Q: What does ML-r2SCAN meta-GGA give for Ta9MnGa3Ni4Rh3 (Pmm2)?
A: The Poisson ratio is 0.323.

Q: What does ML-r2SCAN meta-GGA give for orthorhombic Sc2Si2NiTe (#71)?
A: The interband ε2 (1 eV) is 19.3.

Q: What does ML-r²SCAN+rVV10 give for a Ga4GeO8 (001) (C2/m)/Cs2Se3 (110) (Cmc21) stack?
A: The shortest distance across is 2.54 Å.

Task: estimate the ML-r2SCAN meta-GGA result for Mn2NiCuN (P4/mmm).
Answer: lowest plasma frequency 2.80 eV

Task: estimate the ML-r2SCAN meta-GGA result for trigonal HfZr2C3 (#164).
Answer: reflectance (dip in reflectance) 36.5 %

Task: estimate the ML-r²SCAN+SOC result for orthorhombic Cs2PdTe2 (#71).
Answer: r2SCAN gap with the coupling 0.71 eV

Task: estimate the ML-r2SCAN meta-GGA result for monoclinic GaAg2BTe2S2 (#12).
Answer: isochoric specific heat at 298 K 0.290 J/(g K)

Q: What does ML-r2SCAN meta-GGA give for monoclinic YNiClO6 (#10)?
A: The magnetisation is 0.006 T.

Q: What does ML-r2SCAN meta-GGA give for trigonal Sc12C4Se3S3O2 (#162)?
A: The resistivity times mean free path is 25.1 ×10⁻¹⁶ Ω m².

Q: What does ML-r2SCAN meta-GGA give for orthorhombic Mg2BeZn6Sb4N2 (#47)?
A: The Poisson ratio is 0.305.

Task: estimate the ML-r²SCAN shifted to the HSE06 gap result for tetragonal Mg5Zn3Se16 (#115).
Answer: onset of direct absorption at 1 per μm 2.21 eV

Task: estimate the ML-r²SCAN+rVV10 result for orthorhombic BiSeBr (#62) (at 300 K).
Answer: lattice thermal conductivity in 100 nm grains 0.87 W/(m K)

Q: What does ML-r2SCAN meta-GGA give for monoclinic ZrMoC4 (#12)?
A: The permittivity at 633 nm (ε1) is 1.6.

Q: What does ML-r2SCAN meta-GGA give for BaAg5Rh6 (I4/mmm)?
A: The reflectance (dip in reflectance) is 53.6 %.

Q: What does ML-r2SCAN meta-GGA give for hexagonal AlZr4N2Br (#187)?
A: The interband ε2 (1.5 eV) is 22.9.

Q: What does ML-r2SCAN meta-GGA give for tetragonal SrHfIr2Si2 (#99)?
A: The Poisson ratio is 0.225.

Q: What does ML-r²SCAN+rVV10 shifted to the HSE06 gap give for tetragonal BaSrCa2Sb2O (#107)?
A: The onset of direct absorption at 1 per μm is 1.25 eV.

Task: estimate the ML-r2SCAN meta-GGA result for orthorhombic YbSi2 (#74).
Answer: lowest plasmon 16.2 eV

Q: What does ML-r2SCAN meta-GGA give for cubic TaNbWFe (#216)?
A: The interband ε2 (0.75 eV) is 69.

Task: estimate the ML-r2SCAN meta-GGA result for CuSi2 (Cmcm).
Answer: interband ε2 (5 eV) 10.3

Task: estimate the ML-r2SCAN meta-GGA result for cubic GaNi2Hg3Sb3As4 (#216).
Answer: universal anisotropy index 0.83

Task: estimate the ML-r²SCAN+rVV10 result for rhombohedral CaCeP2 (#166).
Answer: electron mass (in the ab plane) 22.9 m_e

Task: estimate the ML-r2SCAN meta-GGA result for monoclinic SrCa7Co16P16 (#12).
Answer: elastic constant (C33) 147 GPa

Task: estimate the ML-r2SCAN meta-GGA result for orthorhombic Cr6BS3 (#38).
Answer: log moment slope with log volume 1.16

Q: What does ML-r2SCAN meta-GGA give for tetragonal V4MoMn5 (#123)?
A: The states at Fermi level with spin-orbit coupling is 0.640 per eV per atom.

Task: estimate the ML-r²SCAN+U+rVV10 result for monoclinic CdMn2O6 (#12).
Answer: estimated least direct gap slope with log volume 0.70 eV

Q: What does ML-r2SCAN meta-GGA give for orthorhombic ScNi4Al6 (#71)?
A: The size of the spin polarisation at Fermi level is 2.9 %.

Task: estimate the ML-r²SCAN+rVV10 result for the Ir (001)/MoB2 (01−12) interface (remark: this method failed a lab check).
Answer: contact angle 65 degrees

Q: What does ML-r2SCAN meta-GGA give for NiCo3O4 (Pmn21) (at 300 K)?
A: The frequency below which heat is carried (50%) is 73.3 cm-1.

Q: What does ML-r2SCAN meta-GGA give for Rb3NaPa4H14Cl42 (P1)?
A: The r2SCAN gap without the coupling is 2.42 eV.

Task: estimate the ML-r²SCAN shifted to the HSE06 gap result for rhombohedral Ag6TePt2O6 (#155).
Answer: Abbe number 7.1

Q: What does ML-r2SCAN meta-GGA give for Y5Sc5In2 (P63/m)?
A: The lowest plasmon is 12.3 eV.